Rough figures, taken from calculations and perturbed at random

approximate HSE06 run on ferroelectric orthorhombic HfO2, nearest-neighbor pair of Si substituting for Hf and a C atom occupying an O site finished: thermodynamic charge transition level (+2/+1) from the valence band = 3.2 eV